Predictions of a model fitted to DFT for materials that may not exist (not simulated directly).

Compound, Symmetry, Method, Result
AgSbO2, C2/c, "ML-HSE06, on the structure from r2SCAN+rVV10", ion-clamped dielectric constant from the HSE06 hybrid functional 4.84
Ca2CoF6, P-1, ML-HSE06, clamped-ion dielectric permittivity ε(∞) 2.28
YVO3, Pnma, "ML-HSE06, on the structure from r2SCAN+U", clamped-ion dielectric permittivity ε(∞) 4.71
GdW2O5, "Pbam, orthorhombic", "ML-HSE06, on the structure from r2SCAN", ion-clamped dielectric constant from the HSE06 hybrid functional 6.45